At the ML-r2SCAN+rVV10 level, a-Zn0.78Sn0.17In0.05O1.195 (remark: a learned potential made the glass) shows a formation energy per atom of -1.61 eV atom⁻¹. At the ML-DFT-r2SCAN level, Ag3PoF3 in R-3 shows a CBM effective mass of 0.45 m_e. At the ML-r2SCAN+rVV10 level, the Ca(111)–X1 oxyorthosilicate-type La2SiO5(−101) interface (remark: this method failed a lab check) shows an interface separation energy of 0.99 J/m^2. At the ML-r2SCAN+U level, triclinic MnCrP2O7 in P1 shows a modulus of elasticity in shear of 50 GPa. At the ML-r2SCAN+rVV10 level, a-Te85Se10Sn5 (remark: a learned potential made the glass) shows a mass per unit volume of 5.73 g/cm³. According to ML-DFT-HSE06, orthorhombic NaMg2Se2O7H in Pnma has an estimated electronic band gap of 6.19 eV. At the ML-DFT-r2SCAN level, Ti7GeNb8Sb8O48 in P1 shows a modulus of elasticity in shear of 60 GPa. At the ML model of the study of a defect (r2SCAN+rVV10, against HSE06's band edges) level, the point defect P_i in rhombohedral bismuth telluride (Bi2Te3) in R-3m (remark: further charges may be stable) shows a defect formation enthalpy at mid-gap EF under the growth conditions most favourable to the defect of 1.75 eV.